Read every value below as a machine-learned estimate of what the stated method would give, not as a calculation or measurement. Some random noise has been added.

In this work, the segregation energy (final minus initial energy as the dopant leaves the semiconductor interior for the best interface site) for gallium occupying one Ge site at the interface of ErSi on Ge(110) (remark: an idealized interface) at the estimated r²SCAN level is about -0.27 eV.
For reference, the estimated r²SCAN interfacial dopant segregation energy for sulfur substituting for Si at the Si(111) face beneath a layer of Er (remark: an idealized interface) is -2.62 eV.
What does estimated r²SCAN give for the dopant segregation energy (positive if the dopant prefers the semiconductor interior to every interface site) of nitrogen substituting for Si at an interface site in the HfSi/SiGe(110) stack (remark: an idealized interface)? -2.9 eV.
If you need the best-site segregation energy (interface minus semiconductor interior) for the a-TiO2/Si(100) heterointerface hosting one gold atom in an interstitial position (remark: an idealized interface; a learned potential made the glass), estimated r²SCAN gives -1.7 eV.
